ML-r2SCAN with HSE06 band edges gives beryllium at the europium position (BeEu) in triclinic BaNaEuSbC2O9 (No. 2) (remark: further charges may be stable) a transition level above valence band (0/-1) of 1.5 eV.